Machine-learning estimates, not calculations

film of PrMg(100) (Pm-3m) on Mo3Ge(100) (Pm-3n) by estimated r2SCAN+rVV10 -> work of separation 3.05 J/m²